Rough figures, taken from calculations and perturbed at random.

Note on the Lu2O3(110)/Cu3TaTe4(110) interface: work per unit area to separate the interface into two free surfaces with approximate r2SCAN+rVV10 is 0.36 J m-2.
With approximate r2SCAN+rVV10 with HSE06 band edges, the hole barrier from the bottom layer into the top layer for BN on Mo0.5W0.5Se2 (remark: this method failed a lab check: barrier for holes) is 0.9 eV.
Approximate hybrid DFT (HSE06) predicts the max. ETS over solute jumps for the Hf–vacancy pair moving on the Ti sublattice in rutile titanium dioxide (P42/mnm, no. 136, q=-4) to be 2.31 eV.
If approximate r2SCAN+rVV10 is used for the NbC(100)/monolayer Sb2Te3 contact (remark: the sheet didn't stay whole), the resulting unrelaxed W_sep is 0.21 J m-2.
The short answer is that the approximate r2SCAN (Ansatz, mesh ang: 32) segregation energy per defect for a Σ9(114) grain boundary in Co (structure 2) with C at interstitial sites 1 and 3 is -0.8 eV.
The approximate LDA (VASP, on a learned potential's structure, mesh ang: 32) prediction for the segregation energy per defect of a Σ3(111) grain boundary in Ir with N at interstitial site 2 is about -1.3 eV.
When Se at a substitutional site neighboring Zn at a substitutional site (SeSi–ZnSi) in silicon-I is treated with approximate DFT (r2SCAN), the relative energy of the most stable configuration found at 3.85 Å separation (q = 0, closest pair set to zero) is 1.35 eV.
For reference, the approximate hybrid DFT (HSE06) max. ETS over solute jumps for the P–vacancy pair moving on the As sublattice in zinc-blende aluminum arsenide (F-43m, no. 216, q=+1) (remark: The lowest form's or the saddle's largest moves, in the smaller cell and then in HSE06, add up to over 0.8 Å, so HSE06's value is less sure) is 2.4 eV.
